Estimates from a network trained on simulations for materials that may not exist (not first-principles results).

Ti₆CoGe₂ (space group C2, #5) by ML-r2SCAN -> bulk modulus 137 GPa